Surrogate-model predictions (not first-principles results).

According to ML-r2SCAN shifted to the HSE06 gap, Pb4Mn(SO4)2(OH)6 [P-1] has a birefringence at long wavelengths of 0.024.
According to ML-r2SCAN shifted to the HSE06 gap, SrAlGeH [P3m1] has a birefringence at long wavelengths of 0.3.
According to ML-r2SCAN shifted to the HSE06 gap, silver chromium fluoride (AgCrF6) [P-1] has a birefringence at long wavelengths of 0.3.
At the ML-r2SCAN shifted to the HSE06 gap with spin–orbit coupling level, magnesium calcium lead chloride (MgCa2PbCl8) [P2/m] shows a birefringence at long wavelengths of 0.04.
At the ML-r2SCAN+rVV10 shifted to the HSE06 gap level, C24H16ZnN10S2 [P-1] shows a birefringence at long wavelengths of 0.5.
According to ML-r2SCAN+U shifted to the HSE06 gap, strontium lead molybdenum oxide (SrPb3Mo2O8) [P4mm] has a birefringence at long wavelengths of 0.19.
At the ML-r2SCAN+rVV10 shifted to the HSE06 gap level, Cs2NaNbS4 [P-1] shows a birefringence at long wavelengths of 0.03.
At the ML-r2SCAN+U shifted to the HSE06 gap level, ZnNiGeO4 [Imma] shows a birefringence at long wavelengths of 0.024.
At the ML-r2SCAN+rVV10 shifted to the HSE06 gap level, C8H14F3PS [P-1] shows a birefringence at long wavelengths of 0.12.
At the ML-r2SCAN shifted to the HSE06 gap level, strontium hafnium titanium oxide (Sr4Hf3TiO12) [P-1] shows a birefringence at long wavelengths of 0.007.
According to ML-r2SCAN shifted to the HSE06 gap, lead thorium oxide (PbThO3) [Pba2] has a birefringence at long wavelengths of 0.03.
At the ML-r2SCAN shifted to the HSE06 gap level, lithium magnesium hafnium oxide (Li2MgHfO4) [I-4m2] shows a birefringence at long wavelengths of 0.04.